Surrogate-model predictions

formula  symmetry  case  functional  result
zinc-blende AlAs  F-43m  one Zn atom in place of a host Al atom adjacent to a single C atom replacing As  ML-HSE06  neutral binding energy -0.5 eV
diamond-cubic Ge  Fd-3m  Si-on-Ge substitution and the Ag_Ge substitutional defect side by side  ML-HSE06  binding energy with pair and constituents neutral 0.03 eV
β-Si3N4  -  C on Si's site next to Mg on Si's site  ML-HSE06  binding energy of the pair in charge state +1 1.54 eV
zinc-blende SiGe  F-43m  nearest-neighbor pair of a Na_Ge substitution and carbon substituting for germanium, an ordered alloy  estimated HSE06  fixed-charge binding energy (q = 0) 0.79 eV
rutile GeO2  -  nearest-neighbor pair of a Zr_Ge substitution and a C atom occupying a Ge site  surrogate HSE06  binding energy (positive if they attract) (Fermi level at the valence band's top) 0.58 eV
bulk 2H-MoS2  -  Na on the Mo site paired with a Be atom at an interstitial site  estimated HSE06  equilibrium binding energy at the valence band's top 1.79 eV
wurtzite AlN  P63mc  Si occupying one Al site next to substitutional As on the N site  ML-estimated HSE06  pair binding energy for a Fermi level at the conduction band's bottom 1.28 eV
monoclinic HfO2  P21/c  Ti_Hf-Cr_i pair  ML-HSE06  binding energy evaluated at mid-gap 0.47 eV